# Estimates from a network trained on simulations for materials that may not exist

We ran ML-r2SCAN+rVV10 on a (110)-oriented Be2GaSbTe2 surface (space group No. 44) and found that its surface energy per unit area is 0.62 J/m2. When a (011)-oriented nickel monoaluminide surface (space group No. 62) is calculated with ML-r2SCAN, the surface energy per unit area is 1.84 J/m2. We ran ML-r2SCAN on a (001)-oriented AlPt2Si2 surface (space group No. 129) and found that its surface energy per unit area is 1.21 J/m2. We ran ML-r2SCAN on a (13-3)-oriented Sc2TeSe2 surface (space group No. 9) and found that its surface energy per unit area is 0.44 J/m2. When a (111)-oriented MnIr5Ga4 surface (space group No. 123) is calculated with ML-r2SCAN, the surface energy per unit area is 1.81 J/m2. When a (11-20)-oriented Ag8BiGa7O16 surface (space group No. 166) is calculated with ML-r2SCAN, the surface energy per unit area is 0.82 J/m2. When a (130)-oriented CsYBeSe3 surface (space group No. 63) is calculated with ML-r2SCAN, the surface energy per unit area is 0.30 J/m2. When the (11-3) surface of Ru3Au11 (space group C2/m) is calculated with ML-r2SCAN, the surface energy per unit area is 1.06 J/m2. We ran ML-r2SCAN on a (111)-oriented BaMg3In2 surface (space group No. 12) and found that its surface energy per unit area is 0.65 J/m2. We ran ML-r2SCAN on the (010) surface of Cs2Ag(OIrN)3 (space group P21/c) and found that its surface energy per unit area is 0.26 J/m2. We ran ML-r2SCAN on a (107)-oriented NiNb2Pt2 surface (space group No. 139) and found that its surface energy per unit area is 2.20 J/m2. When a (42-1)-oriented Eu2UO6 surface (space group No. 15) is calculated with ML-r2SCAN, the surface energy per unit area is 0.85 J/m2.